Output of a DFT surrogate for possibly hypothetical materials.

ML-DFT (r2SCAN) gives ordered Ba1.5Sr0.5SnO4 in P-3m1, no. 164 an estimated gap slope with log volume of -2.92 eV. ML-r²SCAN+rVV10 predicts that BaSr2Bi2 in P-3m1, no. 164 has an estimated gap slope with log volume of 0.59 eV. ML-DFT (r2SCAN) predicts that Li2Zn2O3 in P2_1/c, no. 14 has an estimated gap slope with log volume of -2.33 eV. ML-r²SCAN+rVV10 predicts that Si4H6Ag2F6O7S2 in P-1 has an estimated gap slope with log volume of 0.30 eV. ML-r²SCAN+U gives minrecordite CaZn(CO3)2 an estimated gap slope with log volume of -1.92 eV. ML-r²SCAN+rVV10 gives BeTeSe2 in Pmn2_1, no. 31 an estimated gap slope with log volume of 2.20 eV. ML-DFT (r2SCAN) gives CsBi2F8 in C2, no. 5 an estimated gap slope with log volume of 0.88 eV. ML-DFT (r2SCAN) predicts that rubidium tantalate (RbTaO3) in Amm2, no. 38 has an estimated gap slope with log volume of 2.34 eV. ML-r²SCAN+rVV10 gives SrCa2SnSe4 in P2/m, no. 10 an estimated gap slope with log volume of 2.88 eV. ML-DFT (r2SCAN) gives lithium scandate (LiScO2) in R-3m, no. 166 an estimated gap slope with log volume of 1.62 eV. ML-r²SCAN+rVV10 gives Ba4As2Se in I41/amd an estimated gap slope with log volume of 0.95 eV. ML-r²SCAN+rVV10 predicts that germanium tetrabromide (GeBr4) in P2_1/c, no. 14 has an estimated gap slope with log volume of 1.55 eV. ML-DFT (r2SCAN) gives Sr3Sc4O9 in R-3 an estimated gap slope with log volume of -2.69 eV. ML-DFT (r2SCAN) predicts that Ho3Mn7Cu15Ge8Se28S7 in P-1, no. 2 (remark: 4f levels left out) has an estimated gap slope with log volume of -0.70 eV. ML-r²SCAN+U predicts that CrP4O12 in P-1, no. 2 has an estimated gap slope with log volume of -0.27 eV. ML-r²SCAN+rVV10 gives Sm3Au3Bi4 in I-43d, no. 220 (remark: 4f levels left out) an estimated gap slope with log volume of -0.98 eV. ML-r²SCAN+rVV10 gives Rb6HgO4 in P6_3mc, no. 186 an estimated gap slope with log volume of -2.53 eV. ML-r²SCAN+rVV10 gives InGa3BSb3Se12 in P6_1, no. 169 an estimated gap slope with log volume of 1.64 eV. ML-DFT (r2SCAN) gives Ca3Eu2O5Cl2 in I4/mmm, no. 139 an estimated gap slope with log volume of -0.55 eV. ML-r²SCAN+rVV10 gives ordered Hg0.5Mg0.5S in Pna2_1, no. 33 an estimated gap slope with log volume of -2.77 eV. ML-r²SCAN+U gives V6Se5S5F6 in Cc, no. 9 an estimated gap slope with log volume of 0.58 eV. ML-r²SCAN+rVV10 predicts that CsGdZnS3 in Cmcm, no. 63 has an estimated gap slope with log volume of 0.83 eV. ML-DFT (r2SCAN) predicts that Ca5W2N7 in P-1, no. 2 has an estimated gap slope with log volume of 0.04 eV. ML-r²SCAN+rVV10 predicts that disulfur dibromide (S2Br2) in Aea2, no. 41 has an estimated gap slope with log volume of 1.38 eV. ML-r²SCAN+rVV10 gives GeI4 in P21/c an estimated gap slope with log volume of 2.51 eV. ML-r²SCAN+U gives potassium scandium diphosphate (KScP2O7) in R-3m, no. 166 an estimated gap slope with log volume of -3.15 eV. ML-DFT (r2SCAN) predicts that Na6Ge2O7 in Aem2, no. 39 has an estimated gap slope with log volume of -3.13 eV. ML-r²SCAN+rVV10 gives SrSe2O6 in R3, no. 146 an estimated gap slope with log volume of 1.81 eV. ML-DFT (r2SCAN) gives LiLa2RhO6 in P2_1/c, no. 14 an estimated gap slope with log volume of 0.88 eV. ML-r²SCAN+rVV10 gives Zn2GeO3 in P-3m1, no. 164 an estimated gap slope with log volume of 2.12 eV. ML-r²SCAN+U predicts that CrZrVO6 in P4_2nm, no. 102 has an estimated gap slope with log volume of 2.78 eV. ML-DFT (r2SCAN) predicts that Ba2CaF8 in C2/m, no. 12 has an estimated gap slope with log volume of 0.81 eV.